Estimated by a model fitted to DFT

We ran ML-HSE06 hybrid DFT on the N_i–N_i center in baddeleyite (ZrO2) and found that its binding energy (positive if they attract) (N_i(+1) + N_i(+1) → N_i–N_i(+2)) is 1.78 eV.
When the Co_i–Cu_i center in zincite (ZnO) is calculated with ML-estimated HSE06 hybrid DFT, the binding energy (positive if they attract) (Co_i(+1) + Cu_i(+1) → Co_i–Cu_i(+2)) is -0.26 eV.
When Nb on Hf's site next to interstitial Cu in monoclinic HfO2 (space group P21/c) is calculated with estimated HSE06 hybrid DFT, the binding energy (positive if they attract) (Nb_Hf(-1) + Cu_i(-1) → Nb_Hf–Cu_i(-2)) is 0.2 eV.
When the Li_Al–Zn_Al center in α-Al2O3 (space group R-3c) is calculated with surrogate HSE06 hybrid DFT, the binding energy (positive if they attract) (Li_Al(0) + Zn_Al(-1) → Li_Al–Zn_Al(-1)) is 0.39 eV.